Surrogate-model predictions for possibly hypothetical materials

Task: estimate the ML-r²SCAN result for CuP₆Pd (space group C2/m, #12).
Answer: small-sphere absorption in water over the 700–1350 nm range 6.14 μm²/μm³

Task: estimate the ML-r²SCAN result for ordered Ca₀.₁₂₅Sr₀.₈₇₅ (space group P4/mmm, #123).
Answer: small-sphere absorption in water over the 700–1350 nm range 6.74 μm²/μm³

Task: estimate the ML-r²SCAN result for LaMg₂Y (space group P4/mmm, #123).
Answer: small-sphere absorption in water over the 700–1350 nm range 5.52 μm²/μm³

Task: estimate the ML-r²SCAN result for Y2AgGa3Sn4 (space group Pmc21).
Answer: small-sphere absorption in water over the 700–1350 nm range 2.98 μm²/μm³

Task: estimate the ML-r²SCAN result for IrNiP₃Ti₂ (space group P4̄m2, #115).
Answer: small-sphere absorption in water over the 700–1350 nm range 4.50 μm²/μm³

Q: What does ML-r²SCAN give for Ag₄Au₈Sb (space group Pmm2, #25)?
A: The small-sphere absorption in water over the 700–1350 nm range is 2.52 μm²/μm³.

Task: estimate the ML-r²SCAN result for Ga₃GeRu₄ (space group P2₁/m, #11).
Answer: small-sphere absorption in water over the 700–1350 nm range 11.4 μm²/μm³

Task: estimate the ML-r²SCAN result for La2LiGeN (space group P21/m).
Answer: small-sphere absorption in water over the 700–1350 nm range 5.14 μm²/μm³

Q: What does ML-r²SCAN give for Ac₈Ge₃PS₄ (space group R3̄m, #166)?
A: The small-sphere absorption in water over the 700–1350 nm range is 7.66 μm²/μm³.

Task: estimate the ML-r²SCAN result for La₄Rh₃Zn (space group Pmm2, #25).
Answer: small-sphere absorption in water over the 700–1350 nm range 4.92 μm²/μm³

Q: What does ML-r²SCAN give for Y4CrAu3 (space group P4/mmm)?
A: The small-sphere absorption in water over the 700–1350 nm range is 7.56 μm²/μm³.

Q: What does ML-r²SCAN give for Au3Pt12Sn (space group P4/mmm)?
A: The small-sphere absorption in water over the 700–1350 nm range is 3.12 μm²/μm³.

Q: What does ML-r²SCAN give for Pt₃ScSn₂ (space group P4̄2₁m, #113)?
A: The small-sphere absorption in water over the 700–1350 nm range is 4.99 μm²/μm³.

Q: What does ML-r²SCAN give for Cr₂GeNi₃ (space group R3̄m, #166)?
A: The small-sphere absorption in water over the 700–1350 nm range is 4.07 μm²/μm³.

Task: estimate the ML-r²SCAN result for AlAu₂Pt (space group P4/mmm, #123).
Answer: small-sphere absorption in water over the 700–1350 nm range 6.10 μm²/μm³

Q: What does ML-r²SCAN give for Al₄Ca₂₅Co₄Rh₆Si₆ (space group Cmce, #64)?
A: The small-sphere absorption in water over the 700–1350 nm range is 5.97 μm²/μm³.